Estimates from a network trained on simulations for known or invented materials.

When rhombohedral Sc<sub>2</sub>OSe<sub>2</sub> (space group R-3m) is calculated with ML-HSE06+D3, the estimated least direct gap is 2.58 eV.

When tetragonal KBSe<sub>2</sub> (space group I-42d) is calculated with ML-r2SCAN with spin–orbit coupling, the conduction spin splitting coefficient α is 0.0862 eV Å.